Within ML-r2SCAN with HSE06 band edges, strontium-site lithium in O10Si3SrY2 (space group P-1) (remark: further charges may be stable) is found to have a transition level above valence band (0/-1) of 1.73 eV. amorphous Ga13Si6S58Se23 was studied in ML-HSE06 (remark: a learned potential made the glass), where its estimated gap without tail states equals 2.24 eV. BeCd4S4Se4V2 (space group P-43m) was studied in ML-r²SCAN, where its static permittivity equals 9.8. K4Na8Cd3Sb2AsP3 (space group P-4) was studied in ML-r²SCAN, where its shear modulus equals 14.5 GPa.